# Learned estimates of DFT results for materials that may not exist

crystal & symmetry & functional & heat of formation [eV per atom] \\
\hline
orthorhombic Ba10Gd4YMn15O35 & Pmmm, no. 47 & ML-DFT-r2SCAN & -2.69 \\